Estimated by a model fitted to DFT

| Compound | Space group | Case | Method | Remark | Result |
|---|---|---|---|---|---|
| 4H-SiC | - | Ti on Si's site next to interstitial C | surrogate HSE06 | - | complex binding energy with E_F at mid-gap 1.17 eV |
| hafnon, HfSiO4 | - | nearest-neighbour configuration of interstitial Mn and Al on the Si sublattice | surrogate HSE06 | - | binding energy (attraction positive) for Al_Si(-1) + Mn_i(+3) → Al_Si–Mn_i(+2) 1.77 eV |
| MgO | Fm-3m | nearest-neighbour pair of Li at a site normally held by Mg and one Te atom in place of a host O atom | ML-predicted HSE06 | - | pair binding energy (Li_Mg(0) + Te_O(+3) → Li_Mg–Te_O(+3)) 3.12 eV |
| BN | - | Cu interstitial carrying total charge 0, zinc-blende | ML-r2SCAN | - | migration energy 0.63 eV |
| β-Si3N4 | - | single Li atom replacing Si and Sn occupying one Si site side by side | estimated HSE06 | shallow levels aren't counted | location of ε(0/-1) above the valence band edge 0.87 eV |
| c-In2O3 | - | S on the O sublattice immediately neighbouring substitutional Mo on the In site | ML-HSE06 | shallow levels aren't counted | transition level for +3/+2 relative to the VBM 1.6 eV |
| 2H-WS2 | - | Na on W's site next to O on S's site | ML-estimated HSE06 | - | binding energy (positive if they attract) (between neutral defects) 1.15 eV |
| crystalline InGaZnO4, with Ga and Zn ordered in rows | - | Sn_Ga-Fe_i pair | ML-HSE06 | - | pair binding energy for a Fermi level at the valence band's top -1.55 eV |
| HfO2 | Pca21 | migration of interstitial In, polar orthorhombic, charge +3 | surrogate r2SCAN | - | migration barrier 2.15 eV |
| α-Al2O3 | - | complex of the Mn_i defect and Hf substituting for Al at nearest-neighbour separation | estimated HSE06 | - | complex binding energy with E_F at the valence band's top -1.6 eV |
| anatase TiO2 | - | H_i interstitial next to a Mn interstitial | surrogate HSE06 | - | binding energy when E_F lies at mid-gap -0.07 eV |
| diamond cubic Si | Fd-3m | S-on-Si substitution adjacent to substitutional Ag on the Si site | surrogate HSE06 | shallow levels aren't counted | transition level above valence band (+1/0) 0.41 eV |